Estimates, from a fitted model

For each compound: ML-estimated E_g [eV]; ML-estimated shear modulus [gigapascals]; ML-estimated zero-frequency dielectric constant
Tl5Hg2I3.85Cl0.15Br5 | 2.6 7.1 22
K5Mg2Sn4InSe14 | 2.0 10.8 10
Tl2Co2PdCl8 | 2.2 7.8 7.5
InS3 | 2.2 16.0 12
In2Mo2S4Se3 | 1.3 24.3 14
Ta0.02MnN1.98O6 | 3.8 9.3 5.4
Ga3AlP4 | 2.3 53 11
EuC1.25B3.75S8 | 2.4 16.9 7.9
BPW2O8 | 2.4 51 9
RbCa3NdGe2O5 | 2.1 41.8 17
Ba6Mn3Zn2Te11 | 1.7 18.0 12
Pr2Ge2S7 | 2.5 22.9 13
TlAgPbS4 | 1.2 13.7 23
Dy1.94Y0.06NiO4 | 3.4 75 20
Mg2As1.42P0.58O7 | 5.9 56 8.0
InSb0.17P0.83 | 0.9 30.8 14
Ca0.7Ba0.3PbO3 (space group Pnma) | 1.9 56 23
CuPCl0.05F0.95O3 | 2.8 17.4 5.1
In7Ag3Ge3Te2Se20 | 1.5 14.6 13
K2Ge4PtI2N4 | 2.1 23.6 10
Pr2In4S9 | 1.5 29.3 22
KTlZrS3 | 1.8 19.1 31
Ga0.65In1.35Se3 | 2.0 17.1 11
AgBaCeTe3 (space group Cmcm) | 1.4 17.5 15
Gd(AgTe)3 | 0.68 16.4 17
Fe4SiO4 | 2.0 55 11
Cs0.1K0.9PdF3 | 2.7 24.4 7.6
KLaS3 | 2.7 17.1 12
Ag1.5Bi0.5Te | 0.30 12.9 33
RbTb0.6Er1.4AsS7 | 2.3 17.9 11
Cu0.9Zn0.1InTe2 | 1.1 19.3 12
Na2Sn1.85In0.15Hg3S8 | 2.4 11.8 13